Compound; Method; Areal energy density of the interface [J/m^2]
Pt2Ga3/Ga2AsSb (001) interface; ML-DFT (r2SCAN); 0.70
ZrCr2 on ZnO(10-10); ML-DFT (r2SCAN); -1.64
ZrGe2 on Ga2AsSb(110); ML-DFT (r2SCAN); 0.60
RhSb on H-terminated diamond(110); ML-DFT (r2SCAN); 0.05
CuGa2/Si (100) interface, with Ag segregation; ML-DFT (r2SCAN); 0.87
Nb/BeTe (001) interface; ML-DFT (r2SCAN); 0.72
MgY on Ge(111); ML-DFT (r2SCAN); -1.68
NbPt2 on Si(110), with segregated H; ML-DFT (r2SCAN); 0.02
Be5Au/InGaAs2 (110) interface; ML-DFT (r2SCAN); 0.88
ZrIr3 on ZnTe(110); ML-DFT (r2SCAN); 0.89
Pt3Ga/BAs (110) interface; ML-DFT (r2SCAN); 0.81
V3Si/α-Ga2O3 (0001) interface; ML-DFT (r2SCAN); -1.08